Predictions of a model fitted to DFT for known or invented materials (not first-principles results):

Crystal	Space group	Case	Functional	Result
BaPb2Eu2Cl10	No. 62	-	ML-r2SCAN+rVV10	me* 0.98 m_0
CaSi deposited on AlAs(001)	-	-	ML-r²SCAN	γ_int -0.30 J/m^2
SrMg30NiO32	No. 123	-	ML-r2SCAN+U	me* 25.8 m_0
fcc In	-	dilute-limit Ag incorporation	ML-r²SCAN	enthalpy of solution from the pure element 0.23 eV